Machine-learning estimates for possibly hypothetical materials (not simulated directly).

| Crystal | Symmetry | System | Method | Remark | Result |
|---|---|---|---|---|---|
| ZrMnCu | Imma, No. 74 | (100) surface | ML-DFT (r2SCAN) | - | work function 3.9 eV |
| Y4MnFe7O20 | Pmmm, No. 47 | - | ML-r²SCAN+U | - | free-carrier plasma frequency 1.3 eV |
| ThTiSi | I41md | - | ML-DFT (r2SCAN) | - | electrical resistivity at 300 K 80 uOhm cm |
| Sr2TeO5 | C2/c, No. 15 | - | ML-DFT (r2SCAN) | - | me* 0.5 m_e |
| cubic ZrW2O8 | P213, No. 198 | Hf_{W} center, under the most favorable growth conditions for the defect | ML-r²SCAN with HSE06 band edges | further charges may be stable | defect formation energy at mid-gap 2.5 eV |
| InSe | C2/m, No. 12 | As_{Se} center, under the most favorable growth conditions for the defect | ML-r²SCAN+rVV10 with HSE06 band edges | further charges may be stable | defect formation energy at mid-gap 0.7 eV |
| Os2B3 | Imm2, No. 44 | (130) surface | ML-DFT (r2SCAN) | - | surface energy γ 2.9 J m-2 |
| KNbO3/PbSnO3 on SrTiO3(001) | - | - | an ML model of a dielectric-dependent hybrid + spin-orbit coupling | this method failed a lab check | valence band lineup (KNbO3 measured from PbSnO3) -0.6 eV |